Learned estimates of DFT results (not simulated directly):

Task: estimate the ML-r2SCAN result for the YAgO₃ (1 2 0) surface (Pbcm, orthorhombic) (from the bulk band edges).
Answer: electron affinity 4.8 eV

Task: estimate the ML-HSE06 result for the Ba₃Bi₂S₆ (1 1 2̄) surface (C2/m, monoclinic) (from the bulk band edges).
Answer: electron affinity 3.1 eV

Task: estimate the ML-r2SCAN result for the CaAu₂F₈ (0 0 1) surface (P2₁/c, monoclinic) (from the bulk band edges).
Answer: electron affinity 6.7 eV

Task: estimate the ML-r2SCAN result for the SnP₂N₄ (2 1 0) surface (Pna2₁, orthorhombic) (from the bulk band edges).
Answer: electron affinity 2.9 eV

Task: estimate the ML-HSE06 result for the CaZrN₂ (1 0 1) surface (I4₁/amd, tetragonal) (from the bulk band edges).
Answer: electron affinity 2.1 eV

Task: estimate the ML-HSE06 result for the (110) surface of Fe2NbAl (Fm-3m) (from the bulk band edges).
Answer: electron affinity 3.7 eV

Q: What does ML-HSE06 give for the triple perovskite barium cobalt tantalate (0001) surface (from the bulk band edges)?
A: The electron affinity is 0.6 eV.

Task: estimate the ML-HSE06 result for the lutetium titanate (0 1 0) surface (C2/m, monoclinic) (from the bulk band edges).
Answer: electron affinity 1.5 eV

Task: estimate the ML-r2SCAN result for the NdSc(PO₄)₂ (101̄2) surface (P3̄m1, trigonal) (from the bulk band edges) (remark: 4f levels left out).
Answer: electron affinity 3.2 eV

Q: What does ML-HSE06 give for the barium carbide (1 1 0) surface (I4/mmm, tetragonal) (from the bulk band edges)?
A: The electron affinity is 2.2 eV.

Q: What does ML-r²SCAN+rVV10 give for the (010) surface of C15H18O3S2 (Cc) (from the bulk band edges)?
A: The electron affinity is 2.1 eV.

Task: estimate the ML-r2SCAN result for the Sr₂AsF₇ (0 0 1) surface (P2₁/c, monoclinic) (from the bulk band edges).
Answer: electron affinity 1.1 eV

Task: estimate the ML-r²SCAN+U result for the (112) surface of AgMgF3 (Cmcm) (from the bulk band edges).
Answer: electron affinity 4.1 eV

Q: What does ML-r2SCAN give for the La₃AlTiSe₇ (101̄1) surface (P6₃, hexagonal) (from the bulk band edges)?
A: The electron affinity is 3.4 eV.

Task: estimate the ML-r2SCAN result for the Ba₂Ag₂NiO₂S₂ (0 0 1) surface (I4/mmm, tetragonal) (from the bulk band edges).
Answer: electron affinity 4.3 eV

Task: estimate the ML-HSE06 result for the EuMg₂MnH₈ (101̄1) surface (P3̄m1, trigonal) (from the bulk band edges).
Answer: electron affinity 2.2 eV